ML estimates for known or invented materials:

Calculations on iron-silicon-boron metallic glass (73 at.% Fe, 9 at.% Si and 18 at.% B) with ML-DFT-r2SCAN (remark: a learned potential made the glass; the modulus is about 15% above a fully relaxed glass's) yield a Young's modulus E of 175 GPa.
With ML-DFT-r2SCAN, we obtain for cobalt-aluminum-barium-iron metallic glass (73 at.% Co, 14 at.% Al, 7 at.% Ba and 6 at.% Fe) (remark: a learned potential made the glass; the modulus is about 15% above a fully relaxed glass's) a Young's modulus E of 99 GPa.
With ML-DFT-r2SCAN, we obtain for Hf₆Zn₇(101̄4) (space group R3̄m, #166) a surface energy of 1.9 J m⁻².
With ML-DFT-r2SCAN, we obtain for Ba₂LiN (space group P4₂/nmc, #137) an electrical resistivity at 300 K of 46 μΩ cm.
With ML-DFT-r2SCAN, we obtain for LaO₆TlY₂ (space group C2/m, #12) an electron effective mass m* of 0.7 m₀.
Calculations on MgSe₂O₄·2H₂O (space group Fddd, #70) with ML-DFT-HSE06 yield an ion-clamped dielectric constant of 2.8.
With ML-r2SCAN+D3, we obtain for amorphous As15Ga40S38Se7 (remark: a learned potential made the glass) a formation energy per atom of -0.6 eV atom⁻¹.
With ML-r2SCAN+rVV10, we obtain for Cr(110) on Ta2C(0001) (anti-CdI2 structure) (remark: this method failed a lab check) an interface separation energy of 5.1 J m⁻².
Calculations on ordered Na₀.₄Li₀.₆Zn₂InTe₄ (space group P2, #3) (at a temperature of 300 K) with ML-r2SCAN+rVV10 yield a monoisotopic lattice thermal conductivity of 2.4 W/mK.
With ML-RPBE, we obtain for ordered Hf₁.₅Zr₀.₅Si(101) (space group Fmm2, #42) a RPBE adsorption energy of H of -0.9 eV.
Calculations on CaMoP₂Ru (space group I4̄m2, #119) with ML-DFT-HSE06 yield an estimated band gap E_g of 0.0 eV.
With ML-r2SCAN+rVV10, we obtain for amorphous Al67Nb16Zr12Cu5 oxide (remark: a learned potential made the glass) a formation energy per atom of -3.1 eV atom⁻¹.